Properties predicted by machine learning

monoclinic Sn5As6 in C2/m, monoclinic by ML-DFT-r2SCAN → E_f -0.02 eV per atom
triclinic In6Si3SnAu13 in P-1, triclinic by ML-DFT-r2SCAN → E_f -0.10 eV per atom
monoclinic Y2Mg7O10 in P21, monoclinic by ML-r2SCAN+U → E_f -3.17 eV per atom
NbRh2Au in P4/mmm by ML-DFT-r2SCAN → E_f -0.39 eV per atom
rhombohedral Hf5ZnB8 in R3, rhombohedral by ML-DFT-r2SCAN → E_f -0.88 eV per atom
orthorhombic GaAl2 in Pnma, orthorhombic by ML-DFT-r2SCAN → E_f 0.10 eV per atom
rhombohedral Pr3ScO6 in R-3, rhombohedral by ML-DFT-r2SCAN → E_f -3.68 eV per atom
orthorhombic Na3AsPt3SO9 in Imm2, orthorhombic by ML-DFT-r2SCAN → E_f -1.28 eV per atom
orthorhombic CsGe in Cmce, orthorhombic by ML-DFT-r2SCAN → E_f -0.30 eV per atom
orthorhombic Ga3Zn2Al2 in Immm, orthorhombic by ML-DFT-r2SCAN → E_f 0.11 eV per atom
triclinic GaNbSi22O48 in P1, triclinic by ML-r2SCAN+rVV10 → E_f -2.99 eV per atom
Y2Au4DyIn3 in P-4m2 by ML-DFT-r2SCAN → E_f -0.70 eV per atom